ML-r2SCAN gives magnesium iridium germanide (Mg4IrGe3) (Pmm2) an interband ε2 (1 eV) of 25.

ML-r2SCAN predicts that the Ag-Cu-Al compound Ag4CuAl3 (I4/mmm) has an interband ε2 (1 eV) of 29.

ML-r2SCAN predicts that CdSc5S4 (I4/m) has an interband ε2 (1 eV) of 33.

ML-r2SCAN predicts that Ba4Zn3In (I4/mmm) has an interband ε2 (1 eV) of 25.

ML-r2SCAN gives yttrium palladium copper germanide (Y2PdCu3Ge4) (P-4m2) an interband ε2 (1 eV) of 29.

ML-r2SCAN gives Ta12GaSb3C4 (Imma) an interband ε2 (1 eV) of 37.

ML-r2SCAN predicts that SrMg3In15Sn4 (Pm) has an interband ε2 (1 eV) of 86.

ML-r2SCAN predicts that the Y-Zn-Mg compound YZnMg3 (C2) has an interband ε2 (1 eV) of 43.

ML-r2SCAN+rVV10 gives In14Ga3Sb6As6P2 (R3m) an interband ε2 (1 eV) of 2.5.

ML-r2SCAN predicts that the Sr-Mg compound SrMg (Pm-3m) has an interband ε2 (1 eV) of 11.

ML-r2SCAN+rVV10 predicts that titanium niobium sulfide (TiNb2S6) (C2/m) has an interband ε2 (1 eV) of 8.

ML-r2SCAN predicts that Ba5ZnGe2IrPt (Cmcm) has an interband ε2 (1 eV) of 17.

ML-r2SCAN gives Mg2Ga4Ir12Ru (P-31m) an interband ε2 (1 eV) of 50.

ML-r2SCAN predicts that Hf3Zr2SiNi5Ag2 (P4/mmm) has an interband ε2 (1 eV) of 32.

ML-r2SCAN predicts that Ba2GaIn3 (Cm) has an interband ε2 (1 eV) of 24.

ML-r2SCAN predicts that the Ba-Pt-Zn compound Ba2PtZn2 (C2/m) has an interband ε2 (1 eV) of 30.

ML-r2SCAN gives the Hf-Co-In compound Hf2Co2In (Immm) an interband ε2 (1 eV) of 34.

ML-r2SCAN gives the Er-Au compound ErAu2 (P6_3/mmc) an interband ε2 (1 eV) of 33.

ML-r2SCAN predicts that AcNd6Lu2MnGa3 (P6/mmm) has an interband ε2 (1 eV) of 39.

ML-r2SCAN gives the Ba-Mg-Au-Sn compound Ba2MgAu4Sn3 (P-4m2) an interband ε2 (1 eV) of 22.

ML-r2SCAN+rVV10 gives strontium calcium bismuth antimonide (SrCaBi2Sb3) (I4/mmm) an interband ε2 (1 eV) of 32.

ML-r2SCAN gives gallium holmium antimonide (Ga5Ho2Sb2) (C2/m) an interband ε2 (1 eV) of 47.

ML-r2SCAN gives HfTiZn2Ga2Fe (I4/mmm) an interband ε2 (1 eV) of 35.

ML-r2SCAN+rVV10 predicts that MnIn6Bi6Pd12Ru2 (Amm2) has an interband ε2 (1 eV) of 43.

ML-r2SCAN predicts that barium copper tin germanide (Ba2Cu4SnGe3) (P-4m2) has an interband ε2 (1 eV) of 22.

ML-r2SCAN+rVV10 gives niobium nickel phosphide (NbNi3P3) (Pbam) an interband ε2 (1 eV) of 35.

ML-r2SCAN gives the Cu-Sn-Pt-Pb compound Cu2Sn8Pt8Pb (I4/mmm) an interband ε2 (1 eV) of 41.

ML-r2SCAN predicts that barium copper phosphide (Ba3Cu4P4) (P-3m1) has an interband ε2 (1 eV) of 8.

ML-r2SCAN predicts that the Zr-Pd-Pt compound Zr3Pd2Pt2 (Cmmm) has an interband ε2 (1 eV) of 34.

ML-r2SCAN gives Ba3Ca8Cu16Sn9P4 (P3m1) an interband ε2 (1 eV) of 14.

ML-r2SCAN gives strontium indium gold silicide (SrInAuSi2) (I-4m2) an interband ε2 (1 eV) of 19.

ML-r2SCAN predicts that manganese cobalt silver nitride (MnCo2AgN) (P4/mmm) has an interband ε2 (1 eV) of 20.